Machine-learning estimates (not simulated directly)

1. orthorhombic Ca3BiAs (Pmmn): ML-r2SCAN+SOC r²SCAN energy gap with spin-orbit interaction 0.72 eV
2. tetragonal K2CaPbS4 (I-42m): ML-r2SCAN+SOC r²SCAN energy gap with spin-orbit interaction 2.03 eV
3. cubic LiInBr2 (Fd-3m): ML-r2SCAN+SOC r²SCAN energy gap with spin-orbit interaction 2.59 eV
4. Rb2Mg2UNi2Te6S6 (P1): ML-r2SCAN+SOC r²SCAN energy gap with spin-orbit interaction 0.37 eV
5. BaAg2SiO4 (I222): ML-r2SCAN+SOC r²SCAN energy gap with spin-orbit interaction 1.03 eV
6. triclinic Be2B6O11 (P-1): ML-r2SCAN+SOC r²SCAN energy gap with spin-orbit interaction 7.63 eV
7. triclinic H14C6SeN4O3 (P-1): ML-r2SCAN+SOC r²SCAN energy gap with spin-orbit interaction 3.12 eV
8. trigonal RaSr2Sb2 (P-3m1): ML-r2SCAN+SOC r²SCAN energy gap with spin-orbit interaction 1.51 eV